Estimated by a model fitted to DFT

ML-predicted DFT-HSE06 gives the titanium–titanium complex (Ti_{Si}–Ti_{Si}) in 4H-carborundum an association energy (positive if bound) for neutral defects of 0.11 eV.
estimated DFT-HSE06 predicts that the manganese–titanium complex (Mnᵢ–Ti_{Hf}) in baddeleyite-type hafnium dioxide (remark: shallow levels aren't counted) has a (1-/2-) charge transition level below the CBM of 0.86 eV.
ML-estimated DFT-HSE06 predicts that the gallium–iron complex (Ga_{Mg}–Fe_{Mg}) in periclase (magnesia) has an association energy (positive if bound) for Fe_{Mg}[0] + Ga_{Mg}[1-] -> (Fe_{Mg}–Ga_{Mg})[1-] of 0.44 eV.
estimated DFT-HSE06 predicts that the gallium–arsenic complex (Ga_{Al}–As_{N}) in wurtzite aluminium nitride in P6₃mc has an association energy (positive if bound) for Fermi level in the middle of the gap of 0.14 eV.
surrogate DFT-HSE06 predicts that the tantalum–arsenic complex (Ta_{Ti}–As_{O}) in rutile titania in P4₂/mnm has an association energy (positive if bound) for As_{O}[1-] + Ta_{Ti}[0] -> (As_{O}–Ta_{Ti})[1-] of 0.08 eV.
estimated DFT-HSE06 predicts that the tungsten–nitrogen complex (W_{Al}–N_{O}) in θ-aluminium oxide in C2/m (remark: shallow levels aren't counted) has a (0/1-) charge transition level above the VBM of 5.52 eV.
ML-estimated DFT-HSE06 gives the lanthanum–barium complex (La_{Zr}–Ba_{Zr}) in monoclinic zirconium oxide an association energy (positive if bound) for Ba_{Zr}[0] + La_{Zr}[1-] -> (Ba_{Zr}–La_{Zr})[1-] of 0.48 eV.
ML-estimated DFT-HSE06 gives the molybdenum–copper complex (Mo_{Ga}–Cu_{Ga}) in beta-gallia in C2/m an association energy (positive if bound) for Cu_{Ga}[1-] + Mo_{Ga}[1+] -> (Cu_{Ga}–Mo_{Ga})[0] of 1.06 eV.
ML-DFT-HSE06 gives the yttrium–beryllium complex (Y_{Ga}–Be_{Ga}) in hexagonal gallium(III) nitride an association energy (positive if bound) for Be_{Ga}[1-] + Y_{Ga}[0] -> (Be_{Ga}–Y_{Ga})[1-] of 0.2 eV.
surrogate DFT-HSE06 gives boron interstitial migration in α-quartz silicon dioxide in P3₂21 (q = +1) a migration barrier of 1.69 eV.
ML-estimated DFT-HSE06 predicts that Al on In's site next to Ta on In's site in bixbyite In2O3 in Ia-3 has an association energy (positive if bound) for neutral defects of 0.11 eV.
ML-DFT-HSE06 gives a defect pair of vanadium in an interstitial position and iron in an interstitial position in diamond cubic elemental silicon an association energy (positive if bound) for neutral defects of 0.74 eV.